# Learned estimates of DFT results for known or invented materials (not simulated directly)

Sr8Sn2PoTe9 in Pm by ML-r2SCAN+rVV10 => bulk modulus 33.1 GPa
In0.75Ga0.25As/In0.3125Al0.625Ga0.0625As0.5Sb0.5 on In0.375Al0.625As(001) by ML-HSE06+SOC (remark: this method failed a lab check) => hole barrier from the first layer into the second -0.21 eV
CaMgMnP2 in P3m1, (0001) surface by ML-r2SCAN+rVV10 => ionization potential 3.47 eV
P-1 Te3SeO8(001)/R-3m CdCl2(0001) interface, lattice match 2 by ML-r2SCAN+rVV10 (remark: this method failed a lab check) => work of separation 0.19 J/m²
Sr2Fe2OSe2F2 in I4/mmm by ML-HSE06 => electronic permittivity 4.64
Zn2S3O8 in P63mc by ML-r2SCAN => bulk modulus 55 GPa
Gd2BiNdO6 (130) surface in Imm2 by ML-r2SCAN+rVV10 (remark: 4f levels left out) => ionization potential 4.59 eV
Al4Te3 in Pnnm by ML-r2SCAN => mean lattice thermal conductivity with one isotope of each element at 300 K by the Boltzmann equation in r2SCAN 1.73 W/(m K)